formula & symmetry & theory & effective mass (holes) [m0] \\
\hline
LaPO4 & I41/a & ML-r²SCAN & 3.8 \\